# Surrogate-model predictions for possibly hypothetical materials (not first-principles results)

With ML-r2SCAN+rVV10 with HSE06 band edges, we obtain for the PbCl$_{2}$(100) [Pnma]/InSe(0001) [P$\bar{6}$m2] interface a valence offset (film less substrate) of -2.45 eV.
Calculations on C2/m HgCdO2(100) on F-43m GaN(110) with ML-r2SCAN+rVV10 with HSE06 band edges yield a valence offset (film less substrate) of -0.31 eV.
Calculations on the CdS(110) [F$\bar{4}$3m]/SrAl$_{4}$O$_{7}$(100) [C2/c] interface with ML-r2SCAN+rVV10 with HSE06 band edges yield a valence offset (film less substrate) of 1.20 eV.
Calculations on the TiPtGe(100) [F$\bar{4}$3m]/B$_{6}$P(10$\bar{1}$1) [R$\bar{3}$m] interface with ML-r2SCAN+rVV10 with HSE06 band edges yield a valence offset (film less substrate) of 1.35 eV.
Calculations on the VFeSb(110) [F$\bar{4}$3m]/Y$_{2}$Ti$_{2}$O$_{7}$(110) [Fd$\bar{3}$m] interface with ML-r2SCAN+rVV10 with HSE06 band edges yield a valence offset (film less substrate) of 3.21 eV.
Calculations on the BaS(100) [Fm$\bar{3}$m]/BiAsO$_{4}$(11$\bar{1}$) [C2/c] interface with ML-r2SCAN+rVV10 with HSE06 band edges yield a valence offset (film less substrate) of 1.62 eV.
Calculations on the RuAs$_{2}$(010) [Pnnm]/RbLaSe$_{2}$(10$\bar{1}$4) [R$\bar{3}$m] interface with ML-r2SCAN+rVV10 with HSE06 band edges yield a valence offset (film less substrate) of 0.48 eV.
Calculations on the InN(10$\bar{1}$0) [P6$_{3}$mc]/ScPO$_{4}$(100) [I4$_{1}$/amd] interface with ML-r2SCAN+rVV10 with HSE06 band edges yield a valence offset (film less substrate) of 2.82 eV.
With ML-r2SCAN+rVV10 with HSE06 band edges, we obtain for Pnma SnSe(100) on I-4 ZnIn2Se4(001), fit 2 a valence offset (film less substrate) of 0.56 eV.
Calculations on the NdN(100) [Fm$\bar{3}$m]/MnTiO$_{3}$(01$\bar{1}$2) [R$\bar{3}$] interface with ML-r2SCAN+rVV10 with HSE06 band edges (remark: 4f levels left out) yield a valence offset (film less substrate) of 1.09 eV.
Calculations on the CdP$_{2}$(110) [Pna2$_{1}$]/WSe$_{2}$(0001) [P6$_{3}$/mmc] interface with ML-r2SCAN+rVV10 with HSE06 band edges yield a valence offset (film less substrate) of 0.28 eV.
With ML-r2SCAN+rVV10 with HSE06 band edges, we obtain for Fm-3m Mg2Si(111) on P-3m1 CaCd2Sb2(0001) a valence offset (film less substrate) of -0.20 eV.
With ML-r2SCAN+rVV10 with HSE06 band edges, we obtain for the AlAs(110) [F$\bar{4}$3m]/CoAl$_{2}$O$_{4}$(110) [Fd$\bar{3}$m] interface a valence offset (film less substrate) of 1.93 eV.
Calculations on the MgSiN$_{2}$(120) [Pna2$_{1}$]/Ge$_{2}$ON$_{2}$(010) [Cmc2$_{1}$] interface, lattice match 2 with ML-r2SCAN+rVV10 with HSE06 band edges yield a valence offset (film less substrate) of 0.61 eV.
With ML-r2SCAN+rVV10 with HSE06 band edges, we obtain for Cc BiScO3(010) on Pm-3m BaSnO3(110) a valence offset (film less substrate) of 0.64 eV.
With ML-r2SCAN+rVV10 with HSE06 band edges, we obtain for the Cu₂O (111)/Rb₂PtCl₆ (100) interface, lattice match 4 a valence offset (film less substrate) of 1.72 eV.